Formula	Functional	Mass density [g/cm^3]
a-Ta15.3Mg12.8Al8.4O63.6	an ML model of a learned potential	5.54
amorphous germanium-silicon-selenium-sulfur (48 at.% Ge, 12 at.% Si, 27 at.% Se and 13 at.% S)	an ML model of a learned potential	4.03
a-Al24La8.5Si6.2O61.2	an ML model of a learned potential	3.73
a-Al16.4Si14.1Y6.7O62.8	an ML model of a learned potential	3.06
amorphous Al51Si29Sr20 oxide	an ML model of a learned potential	3.03
amorphous silicon-selenium-sulfur (23 at.% Si, 74 at.% Se and 3 at.% S)	an ML model of a learned potential	3.28
amorphous Si85Ta15 oxynitride with 14% N	an ML model of a learned potential	3.14
amorphous tellurium-sulfur (16 at.% Te and 84 at.% S)	an ML model of a learned potential	2.79
amorphous Ta40Al33Mg27 oxide	an ML model of a learned potential	5.42
a-Si27.2Sc9.6O51.8N11.4	an ML model of a learned potential	2.71
amorphous As60Al40 oxynitride with 20% N	an ML model of a learned potential	3.67
a-Si15.5La13.7Sc7.7O63.1	an ML model of a learned potential	4.34
amorphous silicon-antimony-tellurium-selenium (18 at.% Si, 17 at.% Sb, 42 at.% Te and 23 at.% Se)	an ML model of a learned potential	4.60
amorphous gallium-germanium-arsenic-tellurium-selenium (8 at.% Ga, 8 at.% Ge, 11 at.% As, 52 at.% Te and 21 at.% Se)	an ML model of a learned potential	5.10
amorphous Ti54S46 oxide	an ML model of a learned potential	3.49
amorphous La60Si40 oxynitride with 33% N	an ML model of a learned potential	5.20